# Estimates from a network trained on simulations for real and hypothetical materials (not simulated directly)

ML-r2SCAN+rVV10 predicts that Hf2Si(211) [I4/mcm] on BeO(11-20) [P63mc] has a shortest distance across of 2.15 Å.